Machine-learning estimates, not calculations

Q: What does surrogate r²SCAN+rVV10 give for Fm-3m Pd(110) on Pnma BaH2(001) (remark: this method failed a lab check: work of separation)?
A: The work of separation (WoS) is 2.41 J/m².

Task: estimate the surrogate r²SCAN+rVV10 result for the rutile-structured SnO2(100)/Pt3Sn(111) interface (remark: this method failed a lab check: a work of adhesion's change between two substrates).
Answer: interfacial cleavage energy 1.26 J/m²

Task: estimate the surrogate r²SCAN+rVV10 result for Im-3m Ta(110) on Ibam Ba2ZnBi2(011) (remark: this method failed a lab check: work of separation).
Answer: work of separation (WoS) 2.03 J/m²

Task: estimate the surrogate r²SCAN+rVV10 result for the rhombohedral Y2C(0001)/tetragonal Hf2Si(101) interface.
Answer: work of separation (WoS) 2.39 J/m²

Q: What does surrogate r²SCAN+rVV10 give for the cubic NdCd(100)/trigonal SrMg2As2(0001) interface (remark: this method failed a lab check: work of separation)?
A: The work of separation (WoS) is 1.32 J/m².

Task: estimate the surrogate r²SCAN+rVV10 result for the cubic Nb(110)/tetragonal Mo5Si3(101) interface.
Answer: work of separation (WoS) 4.49 J/m²

Q: What does surrogate r²SCAN+rVV10 give for Pmn21 WTe2(001) on P63/mmc Nb2AlC(0001)?
A: The work of separation (WoS) is 1.95 J/m².

Task: estimate the surrogate r²SCAN+rVV10 result for the TiSi2(021) [Cmcm]/tetragonal Y2BiO2(103) interface.
Answer: work of separation (WoS) 1.24 J/m²